Machine-learning estimates, not calculations

According to estimated HSE, a complex of substitutional gallium and substitutional tellurium in Ge has an Eb (> 0 is attractive) for EF at the VBM of 0.83 eV. According to surrogate HSE, a complex of a magnesium-on-zirconium substitution and a niobium-on-zirconium substitution in m-ZrO₂ (remark: shallow levels aren't counted) has a transition level ε(2−/3−) measured down from the CBM of 0.37 eV. At the ML-HSE level, a complex of a copper-on-gallium substitution and a magnesium-on-gallium substitution in beta-Ga₂O₃ (C2/m) shows an Eb (> 0 is attractive) for Cu(Ga)[−] + Mg(Ga)[−] ⇌ (Cu(Ga)-Mg(Ga))[2−] of -0.26 eV. At the ML-predicted HSE level, a complex of a hafnium-on-aluminum substitution and a phosphorus-on-aluminum substitution in theta-Al₂O₃ (remark: shallow levels aren't counted) shows a transition level ε(3+/+) measured from the VBM of 3.57 eV. At the ML-estimated HSE level, Cl migration by the vacancy mechanism in La2O3 (P-3m1) (hexagonal, on O's site, paired with a vacancy of O, charge -1) shows a migration barrier of 2.87 eV. At the surrogate HSE level, a complex of a nitrogen vacancy and interstitial fluorine in GaN shows an Eb (> 0 is attractive) for V(N)[+] + Fᵢ[−] ⇌ (V(N)-Fᵢ)[0] of 1.72 eV. According to ML-estimated HSE, Cu on C's site next to S on Si's site in 4H-SiC (P63mc) has an Eb (> 0 is attractive) for EF at the VBM of 0.96 eV. According to surrogate HSE, Ba on Sn's site next to a vacancy of Sn in rutile SnO2 (P42/mnm) (remark: shallow levels aren't counted) has a transition level ε(0/−) measured from the VBM of 1.68 eV. At the ML-estimated HSE level, P on B's site next to Si on B's site in h-BN (P63/mmc) (remark: shallow levels aren't counted) shows a transition level ε(0/−) measured from the VBM of 3.96 eV. According to surrogate HSE, diffusion of interstitial silver in GeO₂ (P3₁21) (α-quartz, q = +2) has a migration barrier of 0.24 eV. At the ML-estimated HSE level, a complex of a silicon-on-strontium substitution and a tin-on-strontium substitution in tetragonal SrTiO₃ (remark: shallow levels aren't counted) shows a transition level ε(4+/2+) measured from the VBM of 2.58 eV. At the ML-predicted HSE level, a complex of interstitial hydrogen and interstitial lithium in 2H-MoS₂ (P6₃/mmc) shows an Eb (> 0 is attractive) for EF at midgap of 0.22 eV. According to estimated HSE, a complex of a beryllium-on-hafnium substitution and a magnesium-on-hafnium substitution in monoclinic HfO₂ has an Eb (> 0 is attractive) for Be(Hf)[−] + Mg(Hf)[0] ⇌ (Be(Hf)-Mg(Hf))[−] of 1.45 eV. At the ML-estimated HSE level, a complex of a boron-on-magnesium substitution and a carbon-on-oxygen substitution in MgO shows an Eb (> 0 is attractive) for B(Mg)[+] + C(O)[0] ⇌ (B(Mg)-C(O))[+] of 1.97 eV. According to surrogate r²SCAN, diffusion of phosphorus-site nitrogen via phosphorus vacancies in GaP (q = +1) has a migration barrier of 2.76 eV. At the ML-estimated r²SCAN level, diffusion of interstitial tellurium in HfSiO₄ (I4₁/amd) (zircon-type, q = +2) shows a migration barrier of 1.05 eV. At the ML-HSE level, Ag on Si's site next to interstitial F in diamond cubic Si (Fd-3m) shows an Eb (> 0 is attractive) for Ag(Si)[0] + Fᵢ[+] ⇌ (Ag(Si)-Fᵢ)[+] of 0.76 eV. At the surrogate HSE level, a complex of a barium-on-aluminum substitution and interstitial lithium in AlN (remark: shallow levels aren't counted) shows a transition level ε(+/0) measured from the VBM of 1.15 eV. At the ML-predicted HSE level, a complex of a gallium-on-zinc substitution and a selenium vacancy in ZnSe (remark: shallow levels aren't counted) shows a transition level ε(+/−) measured from the VBM of 2.06 eV. According to ML-HSE, a complex of an iron-on-titanium substitution and interstitial nitrogen in anatase (TiO₂) has an Eb (> 0 is attractive) for Fe(Ti)[−] + Nᵢ[−] ⇌ (Fe(Ti)-Nᵢ)[2−] of 0.12 eV. At the ML-HSE level, a complex of a lithium-on-beryllium substitution and a tellurium-on-oxygen substitution in wurtzite BeO (P6₃mc) (remark: shallow levels aren't counted) shows a transition level ε(4+/3+) measured from the VBM of 0.05 eV. At the ML-estimated HSE level, a complex of a cadmium-on-aluminum substitution and a sodium-on-aluminum substitution in AlAs shows an Eb (> 0 is attractive) for EF at the CBM of -0.7 eV. According to estimated HSE, a complex of an arsenic-on-silicon substitution and a selenium-on-oxygen substitution in α-quartz SiO₂ (remark: shallow levels aren't counted) has a transition level ε(+/−) measured down from the CBM of 3.46 eV. According to surrogate HSE, a complex of a phosphorus vacancy and interstitial chlorine in InP has an Eb (> 0 is attractive) for EF at the CBM of 1.1 eV.